Machine-learning estimates (not first-principles results):

When the SiGe3–a-Sc0.7Mg0.3O1.35 interface is calculated with ML-r2SCAN with hybrid band edges (remark: a learned potential made the glass; this method failed a lab check), the CBO (insulator relative to the semiconductor) is 2.46 eV.
When C8H15ClFNO4 in No. 2 is calculated with ML-r2SCAN+rVV10, the electron effective mass is 7.9 m_e.
We ran ML-r2SCAN meta-GGA on the Mo_Nb–Nb_Mo double antisite in HfNbMo2 in No. 123 (charge: 0) and found that its energy cost of swapping two nearby atoms is -0.13 eV.
When Am5Ta2O12 in C2/m is calculated with ML-HSE06 hybrid DFT, the predicted VBM–CBM gap is 0.08 eV.
We ran ML-r2SCAN with hybrid band edges on the GaN–a-Dy0.8Ho0.2O1.5 interface (remark: a learned potential made the glass; this method failed a lab check; 4f levels left out) and found that its CBO (insulator relative to the semiconductor) is 1.24 eV.
We ran ML-r2SCAN+rVV10 on C3H10ZnCl3B in No. 62 and found that its enthalpy of formation is -0.50 eV per atom.
We ran ML-r2SCAN meta-GGA on silicon yttrium strontium oxynitride glass (Si0.51Y0.26Sr0.23O1.213N0.285) (remark: a learned potential made the glass) and found that its energy of formation is -2.90 eV per atom.
We ran ML-r2SCAN+rVV10 on P63/mmc TaS2(0001) on P-1 CaGe2O5(100) (remark: this method failed a lab check) and found that its W_sep is 0.37 J/m^2.
We ran ML-r2SCAN+rVV10 on K4AlCuAs5 in P21/c and found that its electron effective mass is 1.00 m_e.
We ran ML-r2SCAN+rVV10 with HSE06 band edges on Fm-3m Au(111)/Cm AlGa3N4(010) [wurtzite (11-20)] (remark: this method failed a lab check) and found that its n-type barrier height is 1.75 eV.
When W0.54Pt0.26Al0.17Ni0.03 glass is calculated with ML-r2SCAN meta-GGA (remark: a learned potential made the glass; the modulus is about 15% above a fully relaxed glass's), the Young's modulus E is 186 GPa.
When K2Au3Si4O8 in No. 191 is calculated with ML-HSE06 hybrid DFT, the predicted VBM–CBM gap is 0.00 eV.
We ran ML-HSE06 hybrid DFT on LiRaLaWO6 in No. 4 and found that its predicted VBM–CBM gap is 4.74 eV.
We ran ML-r2SCAN meta-GGA on Mo15S19 in P63/m and found that its predicted VBM–CBM gap is 0.00 eV.
When IrBi2 in P31m is calculated with ML-r2SCAN meta-GGA, the predicted VBM–CBM gap is 0.00 eV.
When the Ia-3 Sc2O3(100)/F-43m GaAs(100) heterojunction is calculated with ML-r2SCAN+rVV10 with HSE06 band edges, the VBO (film relative to the substrate) is -3.61 eV.
We ran ML-r2SCAN with HSE06 band edges on a hydrogen interstitial defect (H_i) in FrTiTe2 in No. 15 (remark: further charges may be stable) and found that its (+/0) thermodynamic transition level above the valence band edge is 0.67 eV.
When W0.52Sr0.27Nb0.21Ox glass is calculated with ML-r2SCAN meta-GGA (remark: a learned potential made the glass), the static dielectric constant is 11.1.
We ran ML-r2SCAN meta-GGA on Sc4GaSnN2 in P-6m2 and found that its B0 is 118 GPa.
When Sc2GaVO6 in Ibca is calculated with ML-r2SCAN+U, the predicted VBM–CBM gap is 1.65 eV.
We ran ML-r2SCAN+rVV10 on Nb(110) on In2O3(01−12) (corundum structure) (remark: this method failed a lab check) and found that its W_sep is 3.37 J/m^2.
We ran an ML model of a dielectric-dependent hybrid with spin–orbit coupling on β-Al0.75Ga1.25O3/β-Al1.5In0.5O3 on β-Al0.5Ga1.5O3(001) (remark: this method failed a lab check) and found that its VBO (first layer relative to the second layer) is 0.14 eV.
We ran ML-r2SCAN with HSE06's shift on amorphous Sb51Ge11Se38 (remark: a learned potential made the glass; this method failed a lab check) and found that its predicted band gap energy by the Tauc method is 0.52 eV.
We ran ML-HSE06 with spin–orbit coupling on HgCdTe (Hg content 50%)/MgTe on a (110) CdSe0.1875Te0.8125 substrate (remark: this method failed a lab check) and found that its VBO (first layer relative to the second layer) is 1.01 eV.
When the IrO2(110)/monolayer antimonene junction is calculated with ML-r2SCAN+rVV10 with HSE06 band edges (remark: this method failed a lab check), the n-type barrier height is 0.81 eV.
When a stack with a mixed oxide of barium (50%) and cesium (50%) between amorphous SiO2 and amorphous HfO2 is calculated with ML-r2SCAN meta-GGA (remark: a learned potential made the glass; this method failed a lab check; the HfO2 is largely crystalline), the threshold voltage shift is -1.845 V.
We ran ML-r2SCAN+rVV10 on Sr7CaCuSn8Au7(103) surface in No. 123 and found that its surface energy σ is 0.81 J/m^2.
We ran ML-r2SCAN meta-GGA on amorphous As61Mg31La8 oxynitride with 8% N (remark: a learned potential made the glass) and found that its energy of formation is -2.25 eV per atom.
When KTa0.5Sb0.5O3/SrHf0.5Ti0.5O3 on SrZr0.5Ti0.5O3(001) is calculated with an ML model of a dielectric-dependent hybrid with spin–orbit coupling (remark: this method failed a lab check), the CBO (second layer relative to the first layer) is 0.17 eV.
When TaRuGa(21-30) surface in No. 194 is calculated with ML-r2SCAN meta-GGA, the work function φ is 4.61 eV.
We ran ML-r2SCAN+rVV10 on Pd3IrTe8 in No. 12 and found that its G is 28.3 GPa.
When MgRu6P4(10-10) surface in No. 187 is calculated with ML-r2SCAN meta-GGA, the surface energy σ is 1.96 J/m^2.